Surrogate-model predictions for known or invented materials (not simulated directly)

Q: What does ML-r2SCAN meta-GGA give for MgRuGe (space group P4/nmm, #129)?
A: The fraction of incident sunlight absorbed by an opaque specimen is 50.8 %.

Task: estimate the ML-r2SCAN meta-GGA result for Ti2CrZn (space group R-3m, #166).
Answer: fraction of incident sunlight absorbed by an opaque specimen 45.1 %